# A fitted model's guesses

Formula	Theory	Remark	n-type Schottky barrier height [eV]
IrSi(101)/MgO(100)	ML-r2SCAN+rVV10 with HSE06 band edges	this method failed a lab check	3.29
Ir(110)/rhombohedral InSe(0001)	ML-r2SCAN+rVV10 with HSE06 band edges	this method failed a lab check	0.18
I4/mmm In(110) on P-3m1 SrMg2As2(10-11), fit 3	ML-r2SCAN+rVV10 with HSE06 band edges	this method failed a lab check	0.96
YP(100)/Pr2Hf2Se7(100) (Fd-3m)	ML-r2SCAN+rVV10 with HSE06 band edges	this method failed a lab check; 4f levels left out	0.36